# Output of a DFT surrogate for possibly hypothetical materials (not first-principles results)

Compound, Space group, Case, Functional, Remark, Result
Mo3Ti gate on amorphous HfO2, -, -, ML-r2SCAN, a learned potential made the glass, unrelaxed work of separation 3.06 J/m²
BaZr(AsO4)2, No. 12, -, ML-r2SCANh, -, electronic permittivity 2.97
Ag2ZrRu3, No. 164, -, ML-r2SCAN, -, shear modulus 56 GPa
KAsS2, No. 9, oxygen replacing arsenic, ML-r2SCAN with HSE06 band edges, further charges may be stable, transition level above valence band (+1/0) 0.77 eV
a-Hf0.85Si0.08Bi0.07O1.96, -, -, ML-r2SCAN with HSE06's shift, a learned potential made the glass; this method failed a lab check, predicted Tauc gap 4.85 eV
InAsS4, No. 20, -, ML-r2SCAN+rVV10, -, hole mass 1.35 m_e
Cs2BeZnP2, No. 180, at 300 kelvin, ML-r2SCAN+rVV10, -, isotopically pure lattice thermal conductivity 2.26 W/(m K)
amorphous ScN0.39O0.91 on an InGaSb2 substrate, -, -, ML-r2SCAN with hybrid band edges, a learned potential made the glass; this method failed a lab check, electron barrier 2.26 eV